compound & symmetry & theory & bulk modulus [GPa] \\
\hline
Ag2ScTi2S6 & P42/mmc & ML-r2SCAN & 77 \\
LiNaSiCl6 & P-31c & ML-r2SCAN & 19.7 \\
VRh4CuIn2 & P4/mmm & ML-r2SCAN & 195 \\
Li3LaZn5In4C6N2 & P-1 & ML-r2SCAN & 69 \\